ML estimates for materials that may not exist (not calculations):

According to ML-r2SCAN+rVV10, Si28H32Br2CuN8O2 in P-1 has a Debye sound velocity vD of 2.29 km s⁻¹.
According to ML-DFT-r2SCAN, Ca₂PtTe in P2₁/m has a Debye sound velocity vD of 2.23 km s⁻¹.
According to ML-DFT-r2SCAN, YNb₃O₉ in Pnma has a Debye sound velocity vD of 4.44 km s⁻¹.
At the ML-DFT-r2SCAN level, ScMg₃Al in Cm shows a Debye sound velocity vD of 3.87 km s⁻¹.
According to ML-DFT-r2SCAN, CaMg5Ni3 in R-3 has a Debye sound velocity vD of 3.00 km s⁻¹.
At the ML-DFT-r2SCAN level, RbBa₃BiSe₆ in R-3c shows a Debye sound velocity vD of 2.01 km s⁻¹.
According to ML-DFT-r2SCAN, Y₂Hf₃Ga₃AgAu₃ in C2 has a Debye sound velocity vD of 2.35 km s⁻¹.
At the ML-DFT-r2SCAN level, Al12Cu4GeAs2C in Cmmm shows a Debye sound velocity vD of 4.22 km s⁻¹.
According to ML-DFT-r2SCAN, Ba₈AgMo₂N₈ in P3c1 has a Debye sound velocity vD of 1.97 km s⁻¹.
According to ML-r2SCAN+U, Ba₂La₂Co₄O₁₁ in P2/m has a Debye sound velocity vD of 3.72 km s⁻¹.
According to ML-DFT-r2SCAN, Mg₂ZrAl₂Ga₂Sn in Fmm2 has a Debye sound velocity vD of 3.28 km s⁻¹.
At the ML-r2SCAN+rVV10 level, Na₃SmBr₆ in R-3 shows a Debye sound velocity vD of 1.69 km s⁻¹.
At the ML-DFT-r2SCAN level, Zr₈Zn₆Fe₅Pd₃ in P2/m shows a Debye sound velocity vD of 2.71 km s⁻¹.
According to ML-DFT-r2SCAN, Ca₉La₃Th₉In₃Ni₄Pt₈ in P6₃mc has a Debye sound velocity vD of 1.99 km s⁻¹.
At the ML-DFT-r2SCAN level, Cr₂In₁₂Ga₃Sb₄Pd₃₀ in P2/m shows a Debye sound velocity vD of 2.24 km s⁻¹.
At the ML-r2SCAN+U level, NiZnO4 in I41md shows a Debye sound velocity vD of 3.82 km s⁻¹.